Calculated results with some random noise added

monoclinic HfO2, Ta_Hf substitutional defect and a single Si atom replacing Hf on neighbouring sites; approximate HSE06; binding energy (positive if they attract) (between neutral defects): -0.23 eV
wurtzite AlN (P63mc), nearest-neighbor pair of the N vacancy and Zn at an Al site; approximate HSE06; position of the +2/+1 level above the VBM: 0.68 eV
SiC (P63mc), O migration by the vacancy mechanism, 4H, on C's site, paired with a vacancy of C, charge 0; approximate HSE06; migration barrier (within the (0 0 1) plane): 3.21 eV
β-Ga2O3, complex of the Be_Ga substitutional defect and one Ca atom in place of a host Ga atom at nearest-neighbour separation; approximate HSE06; energy lowering upon pairing, Be_Ga(0) + Ca_Ga(0) → Be_Ga–Ca_Ga(0): 1.26 eV
HfZrO4 (Pc), lanthanum substituting for zirconium paired with a N_O substitution, an ordered alloy; approximate HSE06 (remark: La_Zr–N_O(+4) has rearranged away from the named sites; La_Zr–N_O(+4) may not be converged; the host may rearrange around N_O(+5); N_O(+5) may not be converged); complex binding energy, La_Zr(-1) + N_O(+5) → La_Zr–N_O(+4): 1.1 eV
bixbyite Y2O3, Cl_O substitution; approximate HSE06; 0/-1 thermodynamic level (from VBM): 5.12 eV
silicon, In_Si-N_Si complex; approximate HSE06; complex binding energy for total charge 0: 1.17 eV
alpha-quartz SiO2, single C atom replacing Si directly beside a single Mg atom replacing Si; approximate HSE06 (remark: C_Si–Mg_Si can rearrange into a lower defect); transition level below conduction band (-1/-2): 4.08 eV
zinc-blende InP, Zr on the In site paired with a In vacancy in charge state -2; approximate r2SCAN; energy barrier for diffusion (excluding formation) (in all three dimensions): 1.59 eV
bulk hexagonal BN, diffusing Fe interstitials with charge +1, unpaired electrons: 3; approximate HSE06; hopping barrier for long-range diffusion (within the (0 0 1) plane): 0.36 eV
3C-GaP, O on P's site next to Si on Ga's site; approximate HSE06; charge-neutral pair binding energy: 2.26 eV
zincite (ZnO), Si on Zn's site next to Sn on Zn's site; approximate HSE06 (remark: Si_Zn–Sn_Zn(+4) may not be converged); association energy for Si_Zn(+2) + Sn_Zn(+2) → Si_Zn–Sn_Zn(+4): -1.58 eV
MoS2 (P63/mmc), interstitial Si carrying total charge 0, bulk 2H; approximate r2SCAN; hopping barrier for long-range diffusion (within the (0 0 1) plane): 1.1 eV
c-In2O3, nearest-neighbour pair of an empty O lattice site and Hf occupying one In site; approximate HSE06; position of the +2/+1 level above the VBM: 2.18 eV
rutile GeO2, complex of aluminum replacing a germanium atom and a nitrogen atom occupying an oxygen site; approximate HSE06; equilibrium binding energy at the conduction band's bottom: -1.41 eV
monoclinic ZrO2 (P21/c), C on the O site paired with C on the O site; approximate HSE06 (remark: C_O–C_O(+8) has rearranged away from the named sites; C_O–C_O(+8) may not be converged; C_O–C_O(+6) may not be converged; a level of C_O–C_O may be missing); +8/+6 level relative to the VBM: 0.99 eV
SiGe, ordered as zinc blende (the real alloy is random), B interstitial with charge -1; approximate r2SCAN; migration barrier (in all three dimensions): 0.9 eV
2H-WSe2, N_Se substitution next to phosphorus replacing a selenium atom; approximate HSE06 (remark: N_Se–P_Se(-2) has its parts in two layers); transition level above valence band (-1/-2): 0.45 eV
rhombohedral LaAlO3, complex of N at an O site and a H_i interstitial; approximate HSE06 (remark: the host may rearrange around N_O–H_i(+2)); (+2/0) level measured from the valence band maximum: 0.56 eV
zinc-blende GaAs (F-43m), Be on Ga's site next to a vacancy of Ga; approximate HSE06 (remark: Be_Ga–v_Ga can rearrange into a lower defect; v_Ga can rearrange into a lower defect); complex binding energy for total charge -2: 0.31 eV
rock-salt MgO, Al on Mg's site next to Ga on Mg's site; approximate HSE06; binding energy (positive if they attract) (Fermi level at mid-gap): -0.39 eV
cubic CdTe, In_Cd substitutional defect directly beside Ga at a site normally held by Cd; approximate HSE06; binding energy (positive if they attract) (between neutral defects): -0.28 eV
wurtzite GaN, interstitial Ga; approximate HSE06; +3/+2 charge-state transition energy above the VBM: 1.97 eV
β-Si3N4 (P63/m), Al on Si's site next to interstitial O; approximate HSE06; binding energy associated with Al_Si(0) + O_i(+1) → Al_Si–O_i(+1): 0.3 eV